{"compound": "BiInSn2Te5", "space_group": "#36", "method": "ML-r²SCAN+rVV10 shifted to the HSE06 gap", "efficiency of an ideal solar cell 0.5 μm thick by direct absorption [%]": 25.9}
{"compound": "ZnTaN", "space_group": "#6", "method": "ML-DFT (r2SCAN)", "states at Fermi level [per eV per atom]": 0.185}
{"compound": "SrLa2Pt9", "space_group": "#5", "method": "ML-DFT (r2SCAN)", "elastic constant (C33) [GPa]": 260}
{"compound": "Sc3Ga4Ge2", "space_group": "#189", "method": "ML-DFT (r2SCAN)", "interband ε2 (0.5 eV)": 53}
{"compound": "Pb2BiAgTe2S3", "space_group": "#59", "method": "ML-r²SCAN+rVV10", "hydrostatic bulk modulus [GPa]": 43}
{"compound": "CaRh4Sn", "space_group": "F-43m", "method": "ML-DFT (r2SCAN)", "states at the Fermi level [per eV per atom]": 0.94}
{"compound": "Ca2Pd4CuSi3", "space_group": "P-4m2", "method": "ML-DFT (r2SCAN)", "elastic constant (C66) [GPa]": 22.0}
{"compound": "Sr2Cu3PdGe4", "space_group": "#115", "method": "ML-DFT (r2SCAN)", "density [g/cm³]": 6.74}